Estimates for ideal, clean interfaces

We ran ML-estimated r2SCAN+rVV10 on a Xe(111) (Fm-3m)/DyCl3(021) (Cmcm) junction and found that its W_sep is 0.04 J m-2. When a CdS(0001)A (P63mc)/Ge(111) (Fd-3m) junction is calculated with ML-estimated r2SCAN+rVV10, the W_sep is 1.13 J m-2. We ran ML-estimated r2SCAN+rVV10 on a TaN(10-10) (P-6m2)/BaTe3(001) (P-421m) junction (remark: this method failed a lab check: work of separation) and found that its W_sep is 0.3 J m-2. When Cmcm CaTi2O4(010) on P42/mnm ZnF2(110) is calculated with ML-estimated r2SCAN+rVV10 (remark: this method failed a lab check: work of separation), the W_sep is 1.5 J m-2. We ran ML-estimated r2SCAN+rVV10 on a WB(001) (I41/amd)/CaGa2As2(11-20) (R-3m) junction (remark: this method failed a lab check: work of separation) and found that its W_sep is 1.77 J m-2. When Pm-3m TbMg(100) on P42/n Nb3Si(100) is calculated with ML-estimated r2SCAN+rVV10, the W_sep is 3.08 J m-2. We ran ML-estimated r2SCAN+rVV10 on a HfW2(100) (Fd-3m)/V8N(110) (P42/mnm) junction and found that its W_sep is 4.9 J m-2. When P-4m2 Si3Ge(110) [diamond structure (100)] on P4/nmm BiOI(001) is calculated with ML-estimated r2SCAN+rVV10, the W_sep is 0.31 J m-2. When an YZn(111) (Pm-3m)/LaPt2(111) (Fd-3m) junction is calculated with ML-estimated r2SCAN+rVV10, the W_sep is 2.68 J m-2. When a film of Fe(110) on rhombohedral MoB2-structured MoB2(10−14) is calculated with ML-estimated r2SCAN+rVV10 (remark: this method has passed no lab check, and failed one on pairs that react), the W_sep is 4.49 J m-2. When a BaMoO3(100) (Pm-3m)/MnIr(101) (P4/mmm) junction is calculated with ML-estimated r2SCAN+rVV10, the W_sep is 2.68 J m-2. We ran ML-estimated r2SCAN+rVV10 on a Ho(0001) (P63/mmc)/SrF2(111) (Fm-3m) junction (remark: this method failed a lab check: work of separation) and found that its W_sep is 0.73 J m-2. When Pnma PtSi(100) on Cmcm HfSi2(001) is calculated with ML-estimated r2SCAN+rVV10, the W_sep is 2.7 J m-2. We ran ML-estimated r2SCAN+rVV10 on a HfO2(010) (Pbca)/Rb2SnCl6(100) (Fm-3m) junction and found that its W_sep is 0.38 J m-2. We ran ML-estimated r2SCAN+rVV10 on a HoHg(100) (Pm-3m)/V6Si5(010) (Ibam) junction and found that its W_sep is 3.36 J m-2. We ran ML-estimated r2SCAN+rVV10 on a ThO2(111) (Fm-3m)/Mg2Si(111) (Fm-3m) junction and found that its W_sep is 0.64 J m-2. When a TaB2(10-11) (P6/mmm)/YAg(111) (Pm-3m) junction is calculated with ML-estimated r2SCAN+rVV10, the W_sep is 2.57 J m-2. When a NbSi2(0001) (P6222)/WP2(010) (Cmc21) junction is calculated with ML-estimated r2SCAN+rVV10, the W_sep is 2.11 J m-2. When P4/mmm FePt(101) on R-3m Ba2PCl(0001) is calculated with ML-estimated r2SCAN+rVV10 (remark: this method failed a lab check: work of separation), the W_sep is 0.7 J m-2. When a film of RuAl(110) on orthorhombic perovskite-structured CaSnO3(001) is calculated with ML-estimated r2SCAN+rVV10 (remark: this method failed a lab check: a work of adhesion's change between two substrates), the W_sep is 2.22 J m-2. We ran ML-estimated r2SCAN+rVV10 on a Hf(0001) (P63/mmc)/Zr2Ni(101) (I4/mcm) junction and found that its W_sep is 3.41 J m-2. We ran ML-estimated r2SCAN+rVV10 on Cmcm YSi(001) on Immm Na2PtO2(011) (remark: this method failed a lab check: work of separation) and found that its W_sep is 1.45 J m-2. We ran ML-estimated r2SCAN+rVV10 on Pnnm NiSb2(101) on Pa-3 ZnSe2(100) (remark: this method failed a lab check: work of separation) and found that its W_sep is 0.71 J m-2. When a Si(111) (Fd-3m)/AlAs(111)B (F-43m) junction is calculated with ML-estimated r2SCAN+rVV10, the W_sep is 1.88 J m-2.